{"compound": "monolayer GeSe on Os(0001)", "method": "ML-r2SCAN+rVV10", "unrelaxed work of separation [J/m²]": 2.48}